None of the values below was calculated or measured; each is a machine-learned estimate of what the named method would yield. Some random noise has been added.

The ML-predicted HSE06 data give the defect binding energy (pair and separate parts all uncharged, positive means bound) for a single F interstitial immediately neighbouring Sb at a site normally held by O in rutile GeO2 as 2.7 eV.
The ML-predicted HSE06 number for the neutral-pair binding energy (positive when the pair is more stable than its separate neutral parts) of a complex of Ga at a site normally held by Al and P at a site normally held by O at nearest-neighbour separation in θ-Al2O3 is 0.2 eV.
The defect-pair binding energy obtained with ML-predicted HSE06 for Si occupying one Mo site immediately neighbouring an empty Se lattice site in monolayer MoSe2 (remark: all defects neutral) is 2.6 eV.
Applied to the Si monovacancy in SiC (P63mc) after capturing an extra Au atom between lattice sites, ML-predicted HSE06 gives the pair binding energy (neutral charge states, negative if unbound) as 7.97 eV.
